ML estimates for materials that may not exist:

Crystal & Space group & System & Method & Remark & Result \\
\hline
AgY4O9 & P2/c & (111) surface & ML-r2SCAN+rVV10 & - & ionization potential 6.05 eV \\
amorphous As₄₉Ge₁₁Sb₄₀ & - & - & ML-r2SCAN+D3 & a learned potential made the glass & predicted gap without tail states 1.14 eV \\
BaSn2PtPd & I4mm & - & ML-r2SCAN & - & shear modulus 28.6 GPa \\
double-layer CuC₂NH₂Br & - & - & ML-r2SCAN+rVV10 & this method failed a lab check & work of separation 0.269 J/m² \\